Sr2ZnSi2 (space group C2/m), (112) surface
functional: ML-r2SCAN
electron work function: 3.2 eV